Estimated by a model fitted to DFT

formula; theory; remark; interface separation energy [J/m²]
CaPdF6 (01-12) with a HfGe2 (001) overlayer; ML-estimated r2SCAN+rVV10; this method failed a lab check: work of separation; 2.64
Pm-3m LaZn(100) on R-3m PtCoO2(01-12); ML-estimated r2SCAN+rVV10; -; 3.2
SrTl (100) with a PtSi (011) overlayer; ML-estimated r2SCAN+rVV10; -; 2.1
Au (110) with a NiSi2 (110) overlayer; ML-estimated r2SCAN+rVV10; -; 2.46